# Surrogate-model predictions for known or invented materials (not simulated directly)

crystal  functional  remark  E_v(first layer) - E_v(second layer) [eV]
junction between AlAsSb (Sb content 43.75%) and InAsP (P content 25%), strained to CdS0.125Se0.875 (001)  ML-HSE06 + spin-orbit coupling  this method failed a lab check  0.1
In0.1875Ga0.8125As/Al0.6875Ga0.3125As on GaAs0.75Sb0.25(001)  ML-HSE06 + spin-orbit coupling  this method failed a lab check  0.3
junction between InAlP (In content 56.25%) and In0.0625Al0.1875Ga0.75Sb, strained to InAs (001)  ML-HSE06 + spin-orbit coupling  this method failed a lab check  -0.9
junction between GaAsSb (Sb content 50%) and AlGaAs (Al content 43.75%), strained to InP (001)  ML-HSE06 + spin-orbit coupling  this method failed a lab check  0.5
Zn0.0625Mg0.9375S0.75Se0.25/Si0.59375Ge0.40625 on Si0.75Ge0.25(110)  ML-HSE06 + spin-orbit coupling  this method failed a lab check  -2.1
In0.375Ga0.625N/GaN on GaN(0001)  ML-HSE06 + spin-orbit coupling  this method failed a lab check  0.4
Hg0.4375Zn0.5625S0.625Se0.0625Te0.3125/In0.375Al0.625As on InAs(110)  ML-HSE06 + spin-orbit coupling  this method failed a lab check  -0.1
junction between Zn0.9375Cd0.0625Se0.625Te0.375 and In0.125Al0.625Ga0.25As0.5Sb0.5, strained to InP (001)  ML-HSE06 + spin-orbit coupling  this method failed a lab check  -0.6
junction between AlAsSb (Sb content 12.5%) and In0.0625Al0.3125Ga0.625As, strained to InP (001)  ML-HSE06 + spin-orbit coupling  this method failed a lab check  -0.2
junction between SiGe (Ge content 68.75%) and SiGe (Ge content 31.25%), strained to Si (001)  ML-HSE06 + spin-orbit coupling  this method failed a lab check  0.4
junction between CdSe and ZnMgTe (Zn content 43.75%), strained to CdS0.125Te0.875 (001)  ML-HSE06 + spin-orbit coupling  this method failed a lab check  -0.2
junction between InSb and MgSSe (Se content 81.25%), strained to In0.75Ga0.25Sb (001)  ML-HSE06 + spin-orbit coupling  this method failed a lab check  2.1
GaAs0.5P0.5/Cd0.6875Mg0.3125Se on InP(001)  ML-HSE06 + spin-orbit coupling  this method failed a lab check  1.0
junction between GeSn (Sn content 3.125%) and SiGe (Ge content 15.625%), strained to GaAs (001)  ML-HSE06 + spin-orbit coupling  this method failed a lab check  0.6
junction between In0.5Al0.3125Ga0.1875As and Al0.6875Ga0.3125As0.5625Sb0.4375, strained to InP (001)  ML-HSE06 + spin-orbit coupling  this method failed a lab check  -0.2
junction between AlGaAs (Al content 50%) and AlAsP (P content 6.25%), strained to GaP (110)  ML-HSE06 + spin-orbit coupling  this method failed a lab check  0.4